formula  space group  theory  elastic stiffness C33 [GPa]
LaRhGe  P21/c  ML-r2SCAN  129
Ga$_{6}$IrAl$_{2}$  P$\bar{6}$2c  ML-r2SCAN  137
BaMnTl$_{2}$Se$_{2}$S$_{3}$  I$\bar{4}$  ML-r2SCAN  51
CeFeAs$_{2}$  P4/nmm  ML-r2SCAN  119
AlVSnO$_{6}$  P4$_{2}$nm  ML-r2SCAN+U  450
MnRh$_{2}$Pt$_{8}$  Immm  ML-r2SCAN  344
Sr$_{2}$RhGeN  P4/mmm  ML-r2SCAN  230
LaAl$_{3}$Ge$_{2}$  P6$_{3}$/mmc  ML-r2SCAN  124
CrAs  P63/mmc  ML-r2SCAN  182
Ta4Au2CN  P-3m1  ML-r2SCAN  356
Sc$_{6}$HfSn$_{5}$  Immm  ML-r2SCAN  144
Sr(O$_{2}$)F$_{4}$  P$\bar{1}$  ML-r2SCAN+rVV10  56